Throughout this document, values are a machine-learned model's estimates of what the named functional would produce, not calculations or measurements. Some random noise has been added.

We consider NiAl(110) on rutile-type MgF2(110) with 12.6 Mn atoms per square nanometre between them (remark: this method failed a lab check: a work of adhesion's change between two substrates), for which the ML-r2SCAN+rVV10 work of separation after relaxation is 0.5 J/m2.
The short answer is that the ML-r2SCAN relaxed separation work (lower of the values for leaving the impurity on the film or on the substrate) for a film of Al(111) on TaB(111) (CrB structure) with S at 0.17 monolayer coverage at the interface (remark: not checked against measurements) is 1.66 J/m².
The interfacial work of separation obtained with ML-r2SCAN+rVV10 for an overlayer of Pd(001) on ζ-Fe2N-type W2C(111) with 5.1 Cl atoms per square nanometre at the buried interface (remark: this method has passed no lab check, and failed one on pairs that react) is 1.1 J/m2.
Density functional theory with ML-r2SCAN puts the work of separation after relaxation for the Co(0001)/Sn-ended orthorhombic perovskite-type SrSnO3(010) junction incorporating F at 0.45 monolayer coverage (remark: not checked against measurements) at about 0.6 J/m2.
The ML-r2SCAN number for the relaxed separation work (lower of the values for leaving the impurity on the film or on the substrate) of an interface holding 8.5 atoms of S per square nanometre between Pd(001) and O-ended delafossite-type PtCoO2(0001) (remark: not checked against measurements) is 0.1 J/m2.
System: TiN(001) on TiSi(210) (FeB structure) with H at an areal density of 4.1 nm^-2 between them (remark: not checked against measurements); functional: ML-r2SCAN; work of separation (relaxed separated slabs minus the joined interface, per unit area, with the impurity on its preferred side): about 0.62 J/m².
For the Cu(111)-on-MoSi-ended A15-type Mo3Si(001) interface carrying 11.6 atoms of Cr per square nanometre (remark: this method has passed no lab check, and failed one on pairs that react), the relaxed separation work expected from ML-r2SCAN+rVV10 is about 3.84 J/m2.
Density functional theory with ML-r2SCAN puts the work of separation (relaxed separated slabs minus the joined interface, per unit area, with the impurity on its preferred side) for Cd(0001)/M′-fergusonite-type YTaO4(-111) with a sheet density of 2.9e14 H atoms per cm² between film and substrate (remark: not checked against measurements) at 0.1 J/m².
Within ML-r2SCAN, the relaxed work of separation (impurity left on the energetically preferred surface) for Fe(110) deposited over 7.6 atoms of N per square nanometre on rock salt-type NaCl(110) (remark: not checked against measurements) comes to 0.3 J/m2.
For the relaxed film-substrate work of separation for the interface between Ta(110) and rhombohedral trifluoride-type AlF3(10-10) containing 0.38 ML of P (remark: not checked against measurements), the ML-r2SCAN value is about 0.1 J/m2.
ML-r2SCAN+rVV10 predicts the work of separation (relaxed, with the impurity staying on whichever surface gives the lower energy) for the Pd(001)/W-ended CuAl2-type W2B(001) interface with N at 0.89 monolayer coverage (remark: this method has passed no lab check, and failed one on pairs that react) to be 2.2 J/m2.
If you need the interfacial work of separation for fluorite-type CaF2(111) coated with Co(0001), with a sheet density of 1.0e15 C atoms per cm² at the boundary (remark: not checked against measurements), ML-r2SCAN gives 0.5 J/m2.
